Estimated by a model fitted to DFT

m-zirconium oxide, N substitutional on O paired with an O interstitial
functional: surrogate HSE06
association energy (positive if bound) for (N_{O}–Oᵢ)⁶⁺ formed from N_{O}⁴⁺ + Oᵢ²⁺: 0.9 eV

rutile germanium oxide (space group P4₂/mnm, no. 136), Li interstitial paired with the vanadium interstitial
functional: ML-HSE06
association energy (positive if bound) for n-type limit, E_F = E_c: 0.67 eV

zinc-blende InP (space group F-43m), Sb on In's site next to Se on P's site
functional: ML-HSE06
association energy (positive if bound) for (Sb_{In}–Se_{P})²⁺ formed from Sb_{In}⁺ + Se_{P}⁺: -0.37 eV

cubic scandium(III) oxide (space group Ia-3, no. 206), F substitutional on O paired with a Zn substitutional on Sc
functional: estimated HSE06
association energy (positive if bound) for (F_{O}–Zn_{Sc})⁺ formed from F_{O}⁺ + Zn_{Sc}⁰: 0.4 eV